- TmAs2BrO6 [Pnma], C on O's site: ML-r2SCAN+rVV10 with HSE06 band edges (remark: further charges may be stable; 4f levels left out) E(1+/0) - E<sub>VBM</sub> 2.3 eV
- FrRb<sub>2</sub>Y<sub>6</sub>Tl<sub>3</sub>S<sub>8</sub>O<sub>4</sub> [P-6m2, hexagonal], Y monovacancy: ML-HSE06 hybrid DFT (remark: further charges may be stable) E(1+/0) - E<sub>VBM</sub> 0.2 eV
- RbAl<sub>3</sub>P<sub>6</sub>O<sub>20</sub> [C222<sub>1</sub>, orthorhombic], Se incorporated on the P sublattice: ML-r2SCAN with HSE06 band edges (remark: further charges may be stable) E(1+/0) - E<sub>VBM</sub> 3.6 eV
- TlNpS<sub>2</sub>F [P2<sub>1</sub>/m, monoclinic], Te incorporated on the F sublattice: ML-r2SCAN with HSE06 band edges (remark: further charges may be stable) E(1+/0) - E<sub>VBM</sub> 0.9 eV
- ZnIn2Se4 [Fd-3m], W on Zn's site: ML-DD-RSH-CAM (remark: further charges may be stable) E(1+/0) - E<sub>VBM</sub> 1.5 eV
- PtIn<sub>6</sub>Ge<sub>2</sub>O<sub>9</sub> [Fm-3m, cubic], Pd incorporated on the In sublattice: ML-r2SCAN with HSE06 band edges (remark: further charges may be stable) E(1+/0) - E<sub>VBM</sub> 0.8 eV
- ScVO<sub>2</sub>(SeO<sub>3</sub>)<sub>2</sub> [P2<sub>1</sub>/c, monoclinic], Ge incorporated on the vanadium sublattice: ML-DD-RSH-CAM (remark: further charges may be stable) E(1+/0) - E<sub>VBM</sub> 2.0 eV
- silver orthosilicate [P4<sub>2</sub>/n, tetragonal], H interstitial defect: ML-r2SCAN with HSE06 band edges (remark: further charges may be stable) E(1+/0) - E<sub>VBM</sub> 1.7 eV
- titanium disulfide [R-3m, rhombohedral], F incorporated on the S sublattice: ML-r2SCAN+rVV10 with HSE06 band edges (remark: further charges may be stable) E(1+/0) - E<sub>VBM</sub> 0.6 eV
- BaHgSe<sub>2</sub> [Pmc2<sub>1</sub>, orthorhombic], La incorporated on the Ba sublattice: ML-r2SCAN+rVV10 with HSE06 band edges (remark: further charges may be stable) E(1+/0) - E<sub>VBM</sub> 1.5 eV
- SrTeSe<sub>2</sub> [Pm, monoclinic], I incorporated on the Se sublattice: ML-r2SCAN+rVV10 with HSE06 band edges (remark: further charges may be stable) E(1+/0) - E<sub>VBM</sub> 0.9 eV
- Ba<sub>4</sub>Ga<sub>2</sub>O<sub>7</sub> [P2<sub>1</sub>/c, monoclinic], K incorporated on the Ba sublattice: ML-DD-RSH-CAM (remark: further charges may be stable) E(1+/0) - E<sub>VBM</sub> 1.3 eV
- Ca<sub>2</sub>TiO(PO<sub>4</sub>)<sub>2</sub> [Cc, monoclinic], antisite P on the Ca sublattice: ML-DD-RSH-CAM (remark: further charges may be stable) E(1+/0) - E<sub>VBM</sub> 4.8 eV
- magnesium thioaluminate [I-4, tetragonal], interstitial S: ML-r2SCAN+rVV10 with HSE06 band edges (remark: further charges may be stable) E(1+/0) - E<sub>VBM</sub> 0.9 eV
- Fe<sub>3</sub>AlN<sub>4</sub> [Cm, monoclinic], Fe monovacancy: ML-r2SCAN with HSE06 band edges (remark: further charges may be stable) E(1+/0) - E<sub>VBM</sub> 1.0 eV
- tetragonal double perovskite Sr<sub>2</sub>GaSbO<sub>6</sub>, W incorporated on the Sb sublattice: ML-r2SCAN with HSE06 band edges (remark: further charges may be stable) E(1+/0) - E<sub>VBM</sub> 3.2 eV
- K2NaAlSb2 [Ibam], Na vacancy: ML-r2SCAN with HSE06 band edges (remark: further charges may be stable) E(1+/0) - E<sub>VBM</sub> 0.0 eV
- PtO(OH)<sub>2</sub> [P2<sub>1</sub>2<sub>1</sub>2<sub>1</sub>, orthorhombic], antisite Pt on the H sublattice: ML-DD-RSH-CAM (remark: further charges may be stable) E(1+/0) - E<sub>VBM</sub> 2.0 eV
- KNbOBr<sub>4</sub> [P1, triclinic], interstitial Nb: ML-HSE06 hybrid DFT (remark: further charges may be stable) E(1+/0) - E<sub>VBM</sub> 2.3 eV
- LaSc3Se6 [P1], Sc on Se's site: ML-DD-RSH-CAM (remark: further charges may be stable) E(1+/0) - E<sub>VBM</sub> 1.5 eV
- Nb<sub>2</sub>Se<sub>5</sub> [Cc, monoclinic], W incorporated on the Nb sublattice: ML-HSE06 hybrid DFT (remark: further charges may be stable) E(1+/0) - E<sub>VBM</sub> 0.7 eV
- In3GaP4 [P-43m], Si on Ga's site: ML-r2SCAN with HSE06 band edges (remark: further charges may be stable) E(1+/0) - E<sub>VBM</sub> 1.6 eV
- KCu<sub>4</sub>AsS<sub>4</sub> [P2<sub>1</sub>, monoclinic], S monovacancy: ML-DD-RSH-CAM (remark: further charges may be stable) E(1+/0) - E<sub>VBM</sub> 1.0 eV
- Hf<sub>2</sub>V<sub>2</sub>WO<sub>12</sub> [Pbcn, orthorhombic], Cl incorporated on the O sublattice: ML-HSE06 hybrid DFT (remark: further charges may be stable) E(1+/0) - E<sub>VBM</sub> 3.2 eV